Estimates for ideal, clean interfaces

| crystal | functional | separation work [J/m^2] |
|---|---|---|
| BaNiF₆(101̄0) on a SiO₂(001) (P4₁2₁2) substrate | ML-predicted r2SCAN+rVV10 | 1.23 |